Estimated by a model fitted to DFT

Formula	Theory	Remark	Result
P4/mmm NbIr(110) on Pnma Ir2Si(001)	ML-r²SCAN+rVV10	-	separation work 5.09 J/m^2
P-3m1 CaCd2Sb2(10-11) on P42/mnm TiO2(101)	ML-r²SCAN+rVV10	-	separation work 0.8 J/m^2
YGe₃(010) [Cmcm] on a Pt₂Si₃(101̄0) [P6₃/mmc] substrate	ML-r²SCAN+rVV10	-	separation work 2.52 J/m^2
Fm-3m Ag(110) on Fm-3m NdTe(100)	ML-r²SCAN+rVV10	-	separation work 1.17 J/m^2
PdCu₃(100) [Pm3̄m] on a titanium(101̄0) [P6₃/mmc] substrate	ML-r²SCAN+rVV10	-	separation work 4.22 J/m^2
molybdenum dioxide (001) [P4₂/mnm] on a LiC(101) [Immm] substrate	ML-r²SCAN+rVV10	this method failed a lab check: work of separation	separation work 1.08 J/m^2
C2/m Pt3Si(11-1) on Pnma SrZnO2(100)	ML-r²SCAN+rVV10	this method failed a lab check: work of separation	separation work 1.37 J/m^2
protactinium nitride (100) [Fm3̄m] on a SrMg₂Sb₂(0001) [P3̄m1] substrate	ML-r²SCAN+rVV10	this method failed a lab check: work of separation	separation work 1.15 J/m^2
iron(110) [Im3̄m] on a Pd₁₆S₇(110) [I4̄3m] substrate	ML-r²SCAN+rVV10	-	separation work 3.45 J/m^2
Pt₂B(0001) [P6₃/mmc] on a diiridium phosphide (111) [Fm3̄m] substrate	ML-r²SCAN+rVV10	-	separation work 3.55 J/m^2
P21/c La2SiO5(10-1) on C2/c Al2Ge2O7(100)	ML-r²SCAN+rVV10	-	separation work 1.1 J/m^2
I4/mcm Mo5Si3(110) on Fd-3m TiW(100) [bcc (100)]	ML-r²SCAN+rVV10	-	separation work 4.37 J/m^2
zinc gallium telluride (100) [I4̄] on a BaHfN₂(001) [P4/nmm] substrate	ML-r²SCAN+rVV10	-	separation work 0.52 J/m^2
Pb(001) on IrO2(101) (rutile structure)	ML-r²SCAN+rVV10	this method has passed no lab check, and failed one on pairs that react	ideal work of separation (W_sep) 1.74 J/m^2
magnesium telluride (112̄0) [P6₃mc] on a thulium oxyiodide (001) [P4/nmm] substrate	ML-r²SCAN+rVV10	-	separation work 0.19 J/m^2
sodium arsenide (0001) [P6₃/mmc] on a barium aluminate (0001) [P6₃22] substrate	ML-r²SCAN+rVV10	-	separation work 2.13 J/m^2
Cmcm ZrSi2(010) on P-6m2 TaN(10-11)	ML-r²SCAN+rVV10	-	separation work 4.39 J/m^2
CuMnAs(001) [P4/nmm] on a Pt₃Si(101̄) [C2/m] substrate	ML-r²SCAN+rVV10	-	separation work 3.25 J/m^2
niobium iron antimonide (110) [F4̄3m] on a magnesium iodide (0001) [P3̄m1] substrate	ML-r²SCAN+rVV10	-	separation work 0.25 J/m^2
yttrium dihydride (111) [Fm3̄m] on a 6H silicon carbide (0001)B substrate	ML-r²SCAN+rVV10	this method failed a lab check: work of separation	separation work 3 J/m^2
LiZn(100) [Fd3̄m] on a BaAg₅(0001) [P6/mmm] substrate	ML-r²SCAN+rVV10	-	separation work 1.79 J/m^2
I4/mcm Ta2B(001) on Aem2 Bi2TeO5(100)	ML-r²SCAN+rVV10	this method failed a lab check: work of separation	separation work 2.67 J/m^2
potassium iodide (100) [Fm3̄m] on a Cu₂CdSiTe₄(110) [I4̄2m] substrate	ML-r²SCAN+rVV10	-	separation work 0.26 J/m^2
Pm-3m ScPt(110) on I4/mmm In(110)	ML-r²SCAN+rVV10	-	separation work 1.71 J/m^2